Approximate values from a learned model for known or invented materials (not first-principles results)

| Crystal | Space group | Theory | Interband ε2 (0.5 eV) |
|---|---|---|---|
| tetragonal Ba2Dy4Sn3Sb | #115 | ML-r2SCAN | 15.0 |
| tetragonal Pd2Ge | #139 | ML-r2SCAN | 18.3 |
| monoclinic Ge2GaS3 | #11 | ML-r2SCAN+rVV10 | 3.35 |
| W2Mo3Si3 | I4/m | ML-r2SCAN | 85 |